# Surrogate-model predictions for materials that may not exist (not calculations)

Au3Ga (space group Pm-3m, no. 221) by ML-r²SCAN -> predicted band-gap energy 0.0 eV
AlV6Fe4Si6Mo3 (space group P2_1/m, no. 11) by ML-r²SCAN -> predicted band-gap energy 0.0 eV
Na2ScOsO6 (space group C2/m, no. 12) by ML-r²SCAN -> predicted band-gap energy 0.0 eV
Zr3B4N (space group P6_3/mmc, no. 194) by ML-r²SCAN -> predicted band-gap energy 0.0 eV
AuSc31O32S16 (space group C2/m, no. 12) by ML-r²SCANh -> predicted band-gap energy 1.5 eV
TiAl4CuN5 (space group Cm, no. 8) by ML-r²SCAN -> predicted band-gap energy 1.0 eV
Ba4Sr3ZrZn4 (space group I4/mmm, no. 139) by ML-r²SCAN -> predicted band-gap energy 0.0 eV
Ba3Au4Ge4 (space group C2/m, no. 12) by ML-r²SCAN -> predicted band-gap energy 0.0 eV